Surrogate-model predictions for possibly hypothetical materials:

ML-r2SCAN meta-GGA gives amorphous Ga₂₃.₈In₁₄.₅Zn₂O₅₉.₆ (remark: a learned potential made the glass) a static dielectric constant of 13.3.
ML-r2SCAN meta-GGA gives ScYTeO₆ in P3̄1c, No. 163 a conduction-band effective mass of 0.96 m_e.
ML-r2SCAN meta-GGA predicts that CaSrKGeO₄F (101) in Ima2, No. 46 has a surface energy per unit area of 0.82 J/m².
ML-r2SCAN with HSE06 band edges gives N on Te's site in Ca9Bi2Te6 in C2/m (remark: further charges may be stable) an acceptor ionization energy (-1/0) of 0.08 eV.
ML-HSE06 hybrid DFT predicts that PdBe₄O₇ in F4̄3m, No. 216 has a predicted energy gap of 0.56 eV.
ML-r2SCAN+rVV10 predicts that Cs2Sn5Ge2Te4Se6 in P-1 has a shear elastic modulus of 8.9 GPa.
ML-r2SCAN meta-GGA predicts that GaRh₅Cd₄ in P4/mmm, No. 123 has a formation enthalpy of -0.28 eV/atom.
ML-r2SCAN meta-GGA predicts that the (100) surface of MgCuO2 in Pna21 has an E_vac − E_VBM of 4.74 eV.
ML-r2SCAN meta-GGA gives crystalline NbAg on amorphous HfSiO4 (remark: a learned potential made the glass) an unrelaxed work of separation of 1.02 J/m².
ML-r2SCAN meta-GGA predicts that a dilute Au solute in Al in P63/mmc has an enthalpy of solution from the pure element of -0.35 eV.
ML-r2SCAN meta-GGA gives amorphous HfO₂ with a crystalline TaWN₂ overlayer (remark: a learned potential made the glass) an unrelaxed work of separation of 1.36 J/m².
ML-r2SCAN meta-GGA predicts that Sn₈Nb₃TaZr₄O₂₆ in Cm, No. 8 has a B0 of 79 GPa.